# Approximate values from a learned model for materials that may not exist

- β-(Al0.75Ga0.25)2O3–β-Al0.25In0.25Ga1.5O3 heterointerface, strained to β-Ga2O3 (001): an ML model of a dielectric-dependent hybrid + spin-orbit coupling (remark: this method failed a lab check) valence-band edge of β-Al1.5Ga0.5O3 above that of β-Al0.25In0.25Ga1.5O3 -0.28 eV
- β-Al0.75In0.5Ga0.75O3–β-Ga2O3 heterointerface, strained to β-Al1.25In0.25Ga0.5O3 (001): an ML model of a dielectric-dependent hybrid + spin-orbit coupling (remark: this method failed a lab check) valence-band edge of β-Al0.75In0.5Ga0.75O3 above that of β-Ga2O3 0.16 eV
- Sr0.5Pb0.5Zr0.5Hf0.5O3–SrHfO3 heterointerface, strained to PbHfO3 (001): an ML model of a dielectric-dependent hybrid + spin-orbit coupling (remark: this method failed a lab check) valence-band edge of Sr0.5Pb0.5Zr0.5Hf0.5O3 above that of SrHfO3 1.22 eV
- Ba0.5Pb0.5TiO3–KTaO3 heterointerface, strained to SrTiO3 (001): an ML model of a dielectric-dependent hybrid + spin-orbit coupling (remark: this method failed a lab check) valence-band edge of Ba0.5Pb0.5TiO3 above that of KTaO3 1.22 eV
- K0.5Ag0.5NbO3/KTaO3 on Sr0.5Pb0.5TiO3(001): an ML model of a dielectric-dependent hybrid + spin-orbit coupling (remark: this method failed a lab check) valence-band edge of K0.5Ag0.5NbO3 above that of KTaO3 0.62 eV
- LaGaO3–SrSnO3 heterointerface, strained to Sr0.5Pb0.5Zr0.25Ge0.75O3 (001): an ML model of a dielectric-dependent hybrid + spin-orbit coupling (remark: this method failed a lab check) valence-band edge of LaGaO3 above that of SrSnO3 0.70 eV
- Sr0.5Pb0.5SnO3/LaAl0.25In0.75O3 on PbSnO3(001): an ML model of a dielectric-dependent hybrid + spin-orbit coupling (remark: this method failed a lab check) valence-band edge of Sr0.5Pb0.5SnO3 above that of LaAl0.25In0.75O3 0.32 eV
- β-Al1.25In0.5Ga0.25O3–β-Al0.25In0.25Ga1.5O3 heterointerface, strained to β-Ga2O3 (001): an ML model of a dielectric-dependent hybrid + spin-orbit coupling (remark: this method failed a lab check) valence-band edge of β-Al1.25In0.5Ga0.25O3 above that of β-Al0.25In0.25Ga1.5O3 -0.14 eV
- K0.5Na0.5TaO3–Ba0.5Pb0.5HfO3 heterointerface, strained to Ba0.5Sr0.5Zr0.25Hf0.75O3 (001): an ML model of a dielectric-dependent hybrid + spin-orbit coupling (remark: this method failed a lab check) valence-band edge of K0.5Na0.5TaO3 above that of Ba0.5Pb0.5HfO3 -0.34 eV
- BaZr0.25Ti0.75O3–SrZr0.25Ti0.75O3 heterointerface, strained to KTaO3 (001): an ML model of a dielectric-dependent hybrid + spin-orbit coupling (remark: this method failed a lab check) valence-band edge of BaZr0.25Ti0.75O3 above that of SrZr0.25Ti0.75O3 0.02 eV
- BaZr0.5Ti0.5O3–BiAlO3 heterointerface, strained to La0.5Y0.5ScO3 (001): an ML model of a dielectric-dependent hybrid + spin-orbit coupling (remark: this method failed a lab check) valence-band edge of BaZr0.5Ti0.5O3 above that of BiAlO3 -0.69 eV
- β-Al0.5In0.5GaO3–β-Al1.5In0.25Ga0.25O3 heterointerface, strained to β-In0.5Ga1.5O3 (010): an ML model of a dielectric-dependent hybrid + spin-orbit coupling (remark: this method failed a lab check) valence-band edge of β-Al0.5In0.5GaO3 above that of β-Al1.5In0.25Ga0.25O3 0.35 eV